Compound & Symmetry & System & Functional & Remark & Charge-state transition level (1+/0) referenced to the VBM [eV] \\
\hline
BaCuScSe$_{3}$ & Cmcm & V$_{\mathrm{Se}}$ & ML-HSE06 & further charges may be stable & 1.12 \\
P$_{6}$Rb$_{4}$Se$_{18}$Th$_{2}$ & P$\bar{1}$ & N$_{\mathrm{Se}}$ & ML-r²SCAN+rVV10 with HSE06 band edges & further charges may be stable & 0.37 \\